Estimates, from a fitted model

# ML-estimated thermal expansion coefficient α [×10⁻⁶ K⁻¹]; ML-estimated T_m [K]; ML-estimated rigidity modulus [gigapascals]
AlSi (aluminum silicide): 10 956 47
MnIrSe4 (space group I41md): 10 1312 52
AgEuAs4Se12: 14 769 12
Cr3B (chromium boride): 7.8 2047 170
HoFeTiSi2 (holmium iron titanium silicide): 10 1907 77
Bi1.2Sb0.8TeO6: 10 1200 39
Na0.98Fe0.45Co0.55O2 (sodium iron cobalt oxide): 10 1525 75
intermetallic Cu3Sn0.95Pb0.05: 19 1085 45
Gd3Si2 (gadolinium silicide) (space group P4/mbm): 12 1850 43
MgAs0.12P3.88O11: 13 1010 37
KYCr2O8: 15 1263 23
CaSi0.8Ge0.2As2: 12 1362 25
Dy3FeO6 (dysprosium iron oxide): 8 2201 69
SeF6: 35 154 4.3
HfLa0.25N0.75 (hafnium lanthanum nitride): 7.4 2832 100
intermetallic SrIn2Ni: 18 1141 27